According to ML-r2SCAN with HSE06 band edges, F incorporated on the O sublattice in monoclinic NbGaO$_{4}$ (space group C2/m) (remark: further charges may be stable) has an ε(1+/0) − E$_{v}$ of 4.06 eV.
According to ML-DD-RSH-CAM, the As vacancy in cubic Ba$_{4}$GeAs$_{4}$ (space group P$\bar{4}$3n) (remark: further charges may be stable) has an ε(1+/0) − E$_{v}$ of 1.24 eV.
According to ML-HSE, interstitial H in rhombohedral ordered In$_{1.5}$Ga$_{0.5}$O$_{3}$ (space group R$\bar{3}$) (remark: further charges may be stable) has an ε(1+/0) − E$_{v}$ of 2.96 eV.
According to ML-r2SCAN with HSE06 band edges, Mg incorporated on the Cu sublattice in hexagonal Al$_{2}$CuAgO$_{4}$ (space group P$\bar{6}$m2) (remark: further charges may be stable) has an ε(1+/0) − E$_{v}$ of 2.14 eV.
According to ML-HSE, F incorporated on the O sublattice in orthorhombic Ca$_{3}$SiO (space group Imma) (remark: further charges may be stable) has an ε(1+/0) − E$_{v}$ of 0.55 eV.
At the ML-r2SCAN with HSE06 band edges level, the As vacancy in cubic Mg$_{3}$As$_{2}$ (space group Ia$\bar{3}$) (remark: further charges may be stable) shows an ε(1+/0) − E$_{v}$ of 1.85 eV.
According to ML-r2SCAN with HSE06 band edges, Br incorporated on the O sublattice in orthorhombic VInO$_{4}$ (remark: further charges may be stable) has an ε(1+/0) − E$_{v}$ of 2.99 eV.
According to ML-HSE, Dy incorporated on the Ag sublattice in orthorhombic Ag$_{2}$ErTbSe$_{4}$ (space group Cmm2) (remark: further charges may be stable; 4f levels left out) has an ε(1+/0) − E$_{v}$ of 1.71 eV.
At the ML-HSE level, P incorporated on the S sublattice in rhombohedral Bi$_{2}$Se$_{2}$S (space group R3m) (remark: further charges may be stable) shows an ε(1+/0) − E$_{v}$ of 0.28 eV.
At the ML-DD-RSH-CAM level, the O vacancy in monoclinic Cd$_{3}$TeO$_{5}$ (space group P2$_{1}$/c) (remark: further charges may be stable) shows an ε(1+/0) − E$_{v}$ of 2.52 eV.
At the ML-DD-RSH-CAM level, the N vacancy in tetragonal GdSiPN$_{4}$ (space group I$\bar{4}$) (remark: further charges may be stable) shows an ε(1+/0) − E$_{v}$ of 3.44 eV.
According to ML-DD-RSH-CAM, Mg incorporated on the Pr sublattice in cubic PrNaTe$_{2}$ (space group Fd$\bar{3}$m) (remark: further charges may be stable; 4f levels left out) has an ε(1+/0) − E$_{v}$ of 0.22 eV.
At the ML-r2SCAN with HSE06 band edges level, N incorporated on the O sublattice in cubic InBa$_{2}$SbO$_{6}$ (space group Fm$\bar{3}$m) (remark: further charges may be stable) shows an ε(1+/0) − E$_{v}$ of 1.29 eV.
According to ML-HSE, Mn incorporated on the Zr sublattice in rhombohedral Ca$_{7}$ZrB$_{6}$O$_{18}$ (space group R$\bar{3}$) (remark: further charges may be stable) has an ε(1+/0) − E$_{v}$ of 0.19 eV.
According to ML-r2SCAN+rVV10 with HSE06 band edges, Tm on Dy's site in NaDySe2 (space group R-3m) (remark: further charges may be stable; 4f levels left out) has an ε(1+/0) − E$_{v}$ of 0.01 eV.
At the ML-HSE level, Tm incorporated on the Li sublattice in tetragonal AlLiS$_{2}$ (space group I$\bar{4}$2d) (remark: further charges may be stable; 4f levels left out) shows an ε(1+/0) − E$_{v}$ of 3.73 eV.
At the ML-HSE level, C incorporated on the O sublattice in orthorhombic Hf$_{2}$Al$_{2}$Ca$_{2}$O$_{9}$ (space group Pbcn) (remark: further charges may be stable) shows an ε(1+/0) − E$_{v}$ of 3.18 eV.
At the ML-HSE level, Si vacancy in Gd2Si2O7 (space group C2/m) (remark: further charges may be stable) shows an ε(1+/0) − E$_{v}$ of 2.28 eV.
At the ML-r2SCAN with HSE06 band edges level, S vacancy in W7Te2S12 (space group Cm) (remark: further charges may be stable) shows an ε(1+/0) − E$_{v}$ of 0.24 eV.
According to ML-r2SCAN with HSE06 band edges, Li incorporated on the Ca sublattice in monoclinic SnPtCa$_{2}$O$_{6}$ (space group P2$_{1}$/c) (remark: further charges may be stable) has an ε(1+/0) − E$_{v}$ of 0.26 eV.
At the ML-r2SCAN with HSE06 band edges level, In on Zn's site in Zn2Ge2AsP3 (space group C2) (remark: further charges may be stable) shows an ε(1+/0) − E$_{v}$ of 1.73 eV.
At the ML-HSE level, the Zn vacancy in triclinic C$_{12}$Zn$_{12}$Br$_{2}$HgN$_{2}$O$_{2}$ (space group P$\bar{1}$) (remark: further charges may be stable) shows an ε(1+/0) − E$_{v}$ of 0.31 eV.
At the ML-HSE level, a Ba-on-Ca antisite defect in trigonal ordered Ba$_{0.5}$Ca$_{0.5}$O (space group P3$_{1}$21) (remark: further charges may be stable) shows an ε(1+/0) − E$_{v}$ of 0.72 eV.
According to ML-DD-RSH-CAM, the O vacancy in orthorhombic ordered ScOBr$_{0.5}$Cl$_{0.5}$ (space group Pmm2) (remark: further charges may be stable) has an ε(1+/0) − E$_{v}$ of 4.39 eV.
According to ML-r2SCAN with HSE06 band edges, Sc incorporated on the Be sublattice in tetragonal BeCu$_{2}$O$_{4}$ (space group I4$_{1}$/a) (remark: further charges may be stable) has an ε(1+/0) − E$_{v}$ of 1.83 eV.
At the ML-HSE level, the O vacancy in orthorhombic CrSrO$_{4}$ (space group Cmcm) (remark: further charges may be stable) shows an ε(1+/0) − E$_{v}$ of 3.22 eV.
At the ML-HSE level, Sc incorporated on the Mg sublattice in tetragonal MgK$_{2}$H$_{4}$ (space group I4/mmm) (remark: further charges may be stable) shows an ε(1+/0) − E$_{v}$ of 2.93 eV.
At the ML-r2SCAN with HSE06 band edges level, Cl incorporated on the Te sublattice in trigonal Hf$_{2}$N$_{2}$Te (space group P$\bar{3}$m1) (remark: further charges may be stable) shows an ε(1+/0) − E$_{v}$ of 0.73 eV.
At the ML-DD-RSH-CAM level, N vacancy in Li2ZrWN4 (space group Pmn21) (remark: further charges may be stable) shows an ε(1+/0) − E$_{v}$ of 3.25 eV.
At the ML-HSE level, a Ga-on-Ag antisite defect in rhombohedral GaAgO$_{2}$ (space group R$\bar{3}$m) (remark: further charges may be stable) shows an ε(1+/0) − E$_{v}$ of 1.12 eV.
At the ML-HSE level, I incorporated on the Se sublattice in trigonal CuYSe$_{2}$ (space group P3m1) (remark: further charges may be stable) shows an ε(1+/0) − E$_{v}$ of 1.89 eV.
According to ML-DD-RSH-CAM, Ni incorporated on the Sc sublattice in hexagonal ScYO$_{3}$ (space group P6$_{3}$cm) (remark: further charges may be stable) has an ε(1+/0) − E$_{v}$ of 1.15 eV.